1. LiPr4Ga12 [Im-3m]: ML-r2SCAN (remark: 4f levels left out) predicted band gap Eg 0.0 eV